# Approximate values from a learned model

amorphous tungsten-copper-gold alloy (46 at.% W, 41 at.% Cu and 13 at.% Au) by ML-r2SCAN meta-GGA (remark: a learned potential made the glass; the modulus is about 15% above a fully relaxed glass's) => Young's modulus 140 GPa
amorphous Ta52Hf34Zr14 oxide by ML-r2SCAN+rVV10 (remark: a learned potential made the glass) => Young's modulus 114 GPa
amorphous germanium-tellurium-selenium (31 at.% Ge, 46 at.% Te and 23 at.% Se) by ML-r2SCAN+rVV10 (remark: a learned potential made the glass) => Young's modulus 20 GPa
amorphous gallium-germanium-arsenic-selenium (17 at.% Ga, 24 at.% Ge, 12 at.% As and 47 at.% Se) by ML-r2SCAN+rVV10 (remark: a learned potential made the glass) => Young's modulus 34 GPa
a-Hf-Ti-Zn-O (cation ratio Hf:Ti:Zn = 54:40:6) by ML-r2SCAN+rVV10 (remark: a learned potential made the glass) => Young's modulus 136 GPa
a-Sn-Ge-W-O (cation ratio Sn:Ge:W = 49:37:14) by ML-r2SCAN+rVV10 (remark: a learned potential made the glass) => Young's modulus 79 GPa
a-In-Zn-Ti-Ga-O (cation ratio In:Zn:Ti:Ga = 45:24:16:15) by ML-r2SCAN+rVV10 (remark: a learned potential made the glass) => Young's modulus 106 GPa
amorphous Ge10As12Ta78 by ML-r2SCAN+rVV10 (remark: a learned potential made the glass) => Young's modulus 159 GPa
a-(Nb₀.₇₁Ta₀.₂₉)₂O₅ by ML-r2SCAN+rVV10 (remark: a learned potential made the glass) => Young's modulus 70 GPa
amorphous cobalt-zirconium-boron (47 at.% Co, 11 at.% Zr and 42 at.% B) by ML-r2SCAN meta-GGA (remark: a learned potential made the glass; the modulus is about 15% above a fully relaxed glass's) => Young's modulus 215 GPa
a-Zr-Sn-In-O (cation ratio Zr:Sn:In = 49:32:19) by ML-r2SCAN+rVV10 (remark: a learned potential made the glass) => Young's modulus 128 GPa
amorphous Al60Hf31C9 oxide by ML-r2SCAN+rVV10 (remark: a learned potential made the glass) => Young's modulus 148 GPa
amorphous Fe47Co22B21Al10 by ML-r2SCAN meta-GGA (remark: a learned potential made the glass; the modulus is about 15% above a fully relaxed glass's) => Young's modulus 175 GPa
amorphous Pb47Ti31Al22 oxide by ML-r2SCAN+rVV10 (remark: a learned potential made the glass) => Young's modulus 53 GPa
amorphous nickel-silicon-boron (27 at.% Ni, 67 at.% Si and 6 at.% B, ρ = 2.428 g/cm³) by ML-r2SCAN+rVV10 (remark: a learned potential made the glass) => Young's modulus 130 GPa
amorphous Ta60H40 at 2.019 g/cm³ by ML-r2SCAN+rVV10 (remark: a learned potential made the glass) => Young's modulus 166 GPa
a-IGZO (Zn:Ga:In = 50:41:9) by ML-r2SCAN+rVV10 (remark: a learned potential made the glass) => Young's modulus 98 GPa
amorphous Zr94C6 at 2.395 g/cm³ by ML-r2SCAN+rVV10 (remark: a learned potential made the glass) => Young's modulus 78 GPa
amorphous Ti71Hf29 oxide by ML-r2SCAN+rVV10 (remark: a learned potential made the glass) => Young's modulus 131 GPa
a-B-Mg-Zr-O (cation ratio B:Mg:Zr = 70:20:10) by ML-r2SCAN+rVV10 (remark: a learned potential made the glass) => Young's modulus 64 GPa
a-(Sn₀.₉Si₀.₁)O₂ by ML-r2SCAN+rVV10 (remark: a learned potential made the glass) => Young's modulus 119 GPa
amorphous Zr63Si29Al8 oxide by ML-r2SCAN+rVV10 (remark: a learned potential made the glass) => Young's modulus 113 GPa
amorphous molybdenum-strontium-silicon alloy (66 at.% Mo, 3 at.% Sr and 31 at.% Si) by ML-r2SCAN meta-GGA (remark: a learned potential made the glass; the modulus is about 15% above a fully relaxed glass's) => Young's modulus 184 GPa
amorphous germanium-tellurium-selenium (16 at.% Ge, 55 at.% Te and 29 at.% Se) by ML-r2SCAN+rVV10 (remark: a learned potential made the glass) => Young's modulus 17 GPa
amorphous W84As16 oxide by ML-r2SCAN+rVV10 (remark: a learned potential made the glass) => Young's modulus 39 GPa
amorphous Zr60N36W4 by ML-r2SCAN meta-GGA (remark: a learned potential made the glass; the modulus is about 15% above a fully relaxed glass's) => Young's modulus 165 GPa
amorphous zinc-germanium-selenium (17 at.% Zn, 8 at.% Ge and 75 at.% Se) by ML-r2SCAN+rVV10 (remark: a learned potential made the glass) => Young's modulus 19 GPa
amorphous silicon-arsenic-tellurium (10 at.% Si, 33 at.% As and 57 at.% Te) by ML-r2SCAN+rVV10 (remark: a learned potential made the glass) => Young's modulus 19 GPa
amorphous cobalt-boron-phosphorus alloy (88 at.% Co, 6 at.% B and 6 at.% P) by ML-r2SCAN meta-GGA (remark: a learned potential made the glass; the modulus is about 15% above a fully relaxed glass's) => Young's modulus 157 GPa
amorphous La60B25Al15 oxide by ML-r2SCAN+rVV10 (remark: a learned potential made the glass) => Young's modulus 79 GPa
amorphous Y73Nb27 oxide by ML-r2SCAN+rVV10 (remark: a learned potential made the glass) => Young's modulus 109 GPa
amorphous germanium-antimony-tellurium-selenium (22 at.% Ge, 28 at.% Sb, 28 at.% Te and 22 at.% Se) by ML-r2SCAN+rVV10 (remark: a learned potential made the glass) => Young's modulus 24 GPa